Surrogate-model predictions

compound  space group  system  theory  remark  result
4H-SiC  -  (Se_Si–Liᵢ) defect complex  ML-estimated HSE  -  E_bind (energy released on pairing) for n-type limit, EF = Ec 1.15 eV
zincblende ZnSe  -  (Be_Zn–Be_Zn) defect complex  ML-HSE  -  E_bind (energy released on pairing) for neutral defects 0.01 eV
hafnon (HfSiO₄)  -  (P_Si–Fᵢ) defect complex  ML-HSE  -  E_bind (energy released on pairing) for P_Si• + Fᵢ• ⇌ (P_Si-Fᵢ)•• -0.5 eV
polar orthorhombic HfO₂  Pca2₁  (Fe_Hf–Mn_Hf) defect complex  estimated HSE  -  E_bind (energy released on pairing) for neutral defects 0.26 eV
cubic ZnTe  -  (Nb_Zn–Re_Zn) defect complex  ML-estimated HSE  -  E_bind (energy released on pairing) for neutral defects 0.4 eV
wurtzite AlN  P63mc  Sn on Al's site next to Zr on Al's site  ML-HSE  shallow levels aren't counted  double acceptor level (−1/−2) below Ec 0.24 eV
α-Al₂O₃  -  (Si_O–Cuᵢ) defect complex  estimated HSE  -  E_bind (energy released on pairing) for neutral defects 5.15 eV
fcc Pt  -  diffusion of the Be_Pt-V_Pt complex  estimated r²SCAN  -  migration barrier 0.74 eV
sinoite (Si₂N₂O)  -  (C_N–Mn_Si) defect complex  estimated HSE  shallow levels aren't counted  double acceptor level (−1/−2) above Ev 4.02 eV
zinc-blende GaSb  F-43m  Na on Ga's site next to interstitial F  estimated HSE  shallow levels aren't counted  donor level (+1/0) above Ev 0.01 eV
bixbyite In2O3  Ia-3  B on In's site next to Li on In's site  ML-predicted HSE  -  E_bind (energy released on pairing) for B_In× + Li_In′ ⇌ (B_In-Li_In)′ 0.64 eV
CuAu-type In₀.₅Ga₀.₅As  -  (La_In–Feᵢ) defect complex, ordered alloy structure  surrogate HSE  -  E_bind (energy released on pairing) for La_In× + Feᵢ× ⇌ (La_In-Feᵢ)× 0.15 eV
2H-MoS₂  -  (Clᵢ–Nᵢ) defect complex  surrogate HSE  -  E_bind (energy released on pairing) for Clᵢ× + Nᵢ× ⇌ (Clᵢ-Nᵢ)× 1.53 eV
zinc-blende ZnS  F-43m  I on S's site next to interstitial Cu  surrogate HSE  shallow levels aren't counted  transition level (+2/0) below Ec 1.02 eV
beta-Si3N4  P63/m  Re on Si's site next to Zr on Si's site  ML-predicted HSE  -  E_bind (energy released on pairing) for Re_Si′ + Zr_Si× ⇌ (Re_Si-Zr_Si)′ 0.8 eV
m-ZrO₂  -  (Na_Zr–Zrᵢ) defect complex  estimated HSE  -  E_bind (energy released on pairing) for Fermi level at the host's own trapped hole's level 0.82 eV
zincblende InP  -  (Ta_In–Beᵢ) defect complex  ML-HSE  -  E_bind (energy released on pairing) for neutral defects 0.58 eV
tungstenite (WS₂)  P6₃/mmc  (Mg_W–P_W) defect complex  ML-HSE  shallow levels aren't counted  triple acceptor level (−2/−3) above Ev 1.14 eV
monoclinic Ga₂O₃  -  (Mo_Ga–Liᵢ) defect complex  ML-predicted HSE  shallow levels aren't counted  triple donor level (+3/+2) above Ev 1.7 eV
cubic diamond (C)  -  (S_C–Liᵢ) defect complex  ML-predicted HSE  shallow levels aren't counted  acceptor level (0/−1) above Ev 4.69 eV
monoclinic ordered Hf₀.₅Zr₀.₅O₂  Pc  (Be_Zr–S_O) defect complex, ordered alloy structure  surrogate HSE  shallow levels aren't counted  transition level (0/−2) above Ev 2.77 eV
tetragonal SrTiO3  I4/mcm  Se on O's site next to Si on Ti's site  ML-predicted HSE  shallow levels aren't counted  transition level (+4/+2) above Ev 0.97 eV
rocksalt MgO  -  (P_O–S_O) defect complex  ML-HSE  shallow levels aren't counted  transition level (+5/+3) above Ev 0.47 eV
2H-WSe₂  P6₃/mmc  (Be_W–Ti_W) defect complex  estimated HSE  -  E_bind (energy released on pairing) for Be_W′′ + Ti_W′ ⇌ (Be_W-Ti_W)′′′ -0.52 eV
alpha-quartz SiO₂  -  (B_Si–V_Si) defect complex  estimated HSE  -  E_bind (energy released on pairing) for B_Si′ + V_Si′′ ⇌ (B_Si-V_Si)′′′ -0.6 eV
ZB GaAs  -  (Be_Ga–K_Ga) defect complex  ML-estimated HSE  -  E_bind (energy released on pairing) for Be_Ga′ + K_Ga′′ ⇌ (Be_Ga-K_Ga)′′′ -0.26 eV
zincblende Si₀.₅Ge₀.₅  F4̄3m  (P_Si–Cᵢ) defect complex, ordered alloy structure  surrogate HSE  -  E_bind (energy released on pairing) for P_Si• + Cᵢ′′ ⇌ (P_Si-Cᵢ)′ 1.18 eV
diamond cubic Si  Fd-3m  Se on Si's site next to interstitial Mn  estimated HSE  -  E_bind (energy released on pairing) for Se_Si× + Mnᵢ• ⇌ (Se_Si-Mnᵢ)• 1.14 eV
ZrSiO4  I41/amd  Mg on Si's site next to Mg on Si's site  ML-estimated HSE  shallow levels aren't counted  transition level (−3/−4) above Ev 2.72 eV
h-BN  P63/mmc  C on B's site next to Mg on B's site  surrogate HSE  -  E_bind (energy released on pairing) for neutral defects 3.73 eV
GeO2  P3121  Ga migration by the vacancy mechanism, α-quartz, on O's site, paired with a vacancy of O, charge -1  surrogate r²SCAN  -  migration barrier 3.27 eV
anatase TiO₂  I4₁/amd  (Al_Ti–Crᵢ) defect complex  ML-predicted HSE  -  E_bind (energy released on pairing) for Al_Ti′ + Crᵢ•• ⇌ (Al_Ti-Crᵢ)• 0.56 eV